## MgNi4O8 (C2), (001) surface
ML-r2SCAN+U results
half the trace of the surface stress tensor (tensile positive): -0.12 N/m

## Mg$_{2}$AsO$_{4}$Cl (Pbcm)
ML-r²SCAN results
integrated intensity of the strongest infrared absorption band: 579 km/mol